Surrogate-model predictions

* Ge, (In_Ge–Niᵢ) defect complex: ML-HSE06 complex binding energy for In_Ge′ + Niᵢ× + h⁺ -> (In_Ge–Niᵢ)× (energy cost of separating the pair) 0.39 eV
* rutile SnO2 (P42/mnm), W on Sn's site next to interstitial H: ML-HSE06 complex binding energy for W_Sn• + Hᵢ• -> (W_Sn–Hᵢ)•• (energy cost of separating the pair) -0.29 eV